Learned estimates of DFT results (not calculations):

Crystal & Theory & Remark & ΔVth [V] \\
\hline
amorphous SiO2/HfO2 with a mixed-oxide dipole layer (50% Bi, 50% U, 3.6×10¹⁴ cations/cm²) & ML-r2SCAN meta-GGA & a learned potential made the glass; this method failed a lab check; the HfO2 is largely crystalline & -0.387 \\